Learned estimates of DFT results for real and hypothetical materials (not simulated directly).

At the ML-r2SCAN level, MgGa₂O₄ (magnesium gallium oxide) (Pnnm) (temperature: 300) shows a mean κ_lat at 300 K with no phonon–isotope scattering (r2SCAN phonon BTE) of 10 W/m-K.
According to ML-HSE06, Tl₂UBr₆ (thallium uranium bromide) (P1̄) has an estimated band-gap energy of 2.9 eV.
At the ML-r2SCAN+U level, O28 P8 Pb1 Ti3 (Pca2₁) shows an ε(0) of 11.
At the ML-r2SCAN level, Cu18 Ga9 Gd1 In8 O36 (P3̄m1) (remark: without LO-TO splitting) shows a highest phonon wavenumber at q = 0 (without LO–TO splitting) of 745 cm^-1.